Estimated by a model fitted to DFT

1. orthorhombic YGe (111)/cubic Ac (110): ML-r2SCAN+rVV10 work of separation 1.4 J m-2